## crystalline TcW on amorphous ZrO2
ML-DFT-r2SCAN results
remark: a learned potential made the glass
unrelaxed interfacial separation energy per unit area: 2.93 J m⁻²

## crystalline MoPd in contact with a-Al<sub>2</sub>O<sub>3</sub>
ML-DFT-r2SCAN results
remark: a learned potential made the glass
unrelaxed interfacial separation energy per unit area: 1.84 J m⁻²